These calculated values have been blurred a little, so none is exact

Within approximate DFT (r2SCAN), vacancy-mediated O diffusion on the S sublattice in ZnS (F-43m, no. 216) (zinc-blende, charge state 0) is found to have a migration barrier for 3D percolation of 2.64 eV.
Vacancy-mediated In diffusion on the Mg sublattice in MgO (charge state -1) was studied in approximate hybrid DFT (HSE06), where its migration barrier for 3D percolation equals 2.18 eV.
Within approximate DFT (r2SCAN), He_{i} diffusion in GaP (charge state 0) is found to have a migration barrier for 3D percolation of 0.87 eV.
Within approximate DFT (r2SCAN), vacancy-mediated Cl diffusion on the O sublattice in La2O3 (P-3m1, no. 164) (hexagonal, charge state +1) (remark: If the spin changes on the way, to 2 unpaired electrons, the barrier in r2SCAN could be as low as 2.40 eV; If the spin changes on the way, to 2 unpaired electrons, the barrier in HSE06 could be as low as 2.57 eV) is found to have an E_mig within the (0 0 1) plane of 2.5 eV.
Al migration by the interstitial mechanism in HfO2 (Pca21) (polar orthorhombic, charge +1) was studied in approximate DFT (r2SCAN), where its migration barrier along [0 0 1] equals 1.78 eV.
Ag migration by the vacancy mechanism in Ir (Fm-3m) (fcc, on Ir's site, paired with a vacancy of Ir) was studied in approximate DFT (r2SCAN), where its migration barrier for 3D percolation equals 2.75 eV.
Within approximate DFT (r2SCAN), Si_{i} diffusion in Y2O3 (Ia-3, no. 206) (bixbyite, charge state 0) is found to have a migration barrier for 3D percolation of 1.46 eV.
Within approximate hybrid DFT (HSE06), Ge_{i} diffusion in Si2N2O (Cmc21, no. 36) (orthorhombic, charge state +2) is found to have a migration barrier along [0 0 1] of 1.07 eV.
S_{i} diffusion in In2O3 (Ia-3, no. 206) (bixbyite, charge state +2) was studied in approximate DFT (r2SCAN), where its migration barrier for 3D percolation equals 1.62 eV.
Within approximate hybrid DFT (HSE06), Ge migration by the interstitial mechanism in GaAs (F-43m) (zinc-blende, charge +2) is found to have a migration barrier for 3D percolation of 1.42 eV.
Within approximate hybrid DFT (HSE06), vacancy-mediated Li diffusion on the Ca sublattice in CaF2 (Fm-3m, no. 225) (fluorite-type, charge state -3) (remark: The guest and the vacancy have formal charges of one sign, so they may repel, and be kept together only by the definition) is found to have a migration barrier for 3D percolation of 2.14 eV.
Within approximate hybrid DFT (HSE06), Au_{i} diffusion in ordered Si0.5Ge0.5 (F-43m, no. 216) (ordered zinc-blende, charge state +1) is found to have a migration barrier for 3D percolation of 0.17 eV.
N_{i} diffusion in Y3Al5O12 (Ia-3d, no. 230) (garnet, charge state -1) was studied in approximate DFT (r2SCAN), where its migration barrier along [1 1 -1] equals 0.89 eV.
Within approximate DFT (r2SCAN), Ru_{i} diffusion in BeO (P63mc, no. 186) (wurtzite, charge state +1, unpaired electrons: 1) is found to have an E_mig within the (0 0 1) plane of 0.89 eV.
Vacancy-mediated Nb diffusion on the Co sublattice in CoSi2 (Fm-3m, no. 225) (fluorite-type) was studied in approximate DFT (r2SCAN), where its migration barrier for 3D percolation equals 2.63 eV.
Ag_{i} diffusion in CdTe (charge state +1) was studied in approximate DFT (r2SCAN), where its migration barrier for 3D percolation equals 0.13 eV.
Vacancy-mediated F diffusion on the O sublattice in GeO2 (P42/mnm, no. 136) (rutile, charge state +1) was studied in approximate DFT (r2SCAN), where its migration barrier for 3D percolation equals 3.68 eV.
Within approximate DFT (r2SCAN), In_{i} diffusion in HfSiO4 (I41/amd, no. 141) (zircon-type, charge state +3) is found to have a migration barrier along [0 0 1] of 0.47 eV.
Within approximate DFT (r2SCAN), Sn_{i} diffusion in Al2O3 (C2/m, no. 12) (θ-phase, charge state 0) is found to have a migration barrier along [0 1 0] of 0.34 eV.
Au_{i} diffusion in InGaZnO4 (P2/m, no. 10) (ordered crystalline, charge state +1) was studied in approximate DFT (r2SCAN) (remark: r2SCAN's barrier changed by +0.31 eV from the smaller supercell to the larger, so it may not be converged in the cell's size), where its migration barrier along [0 1 0] equals 0.89 eV.